Task: estimate the ML-r2SCAN meta-GGA result for rhombohedral Y8CAs3N3 (R-3m).
Answer: dielectric loss factor ε″ at 633 nm wavelength 6.3